Rough figures, taken from calculations and perturbed at random

Calculations on a nearest-neighbor pair of yttrium replacing a hafnium atom and a scandium atom occupying a hafnium site in monoclinic HfO2 [P21/c] with approximate HSE06 (remark: the host may rearrange around Sc_Hf–Y_Hf(+2); the host may rearrange around Sc_Hf–Y_Hf(+1)) yield a ε(+2/+1) referenced to the valence band edge of 0.83 eV. Calculations on an extra H atom between lattice sites immediately neighbouring substitutional Si on the Al site in θ-Al2O3 with approximate HSE06 yield a thermodynamic +2/0 level above the valence band of 3.63 eV. Calculations on the Ga monovacancy and a single F atom replacing O on neighbouring sites in β-Ga2O3 with approximate HSE06 yield a ε(+1/0) referenced to the valence band edge of 0.68 eV.